Predictions of a model fitted to DFT (not simulated directly)

Calculations on Ba3Ir4Si16 [I4/mmm] with ML-DFT-r2SCAN yield an energy of formation of -0.43 eV per atom. With ML-DFT-r2SCAN, we obtain for tetragonal Se4 Sn1 Y3 [I4/mmm] an energy of formation of -1.78 eV per atom.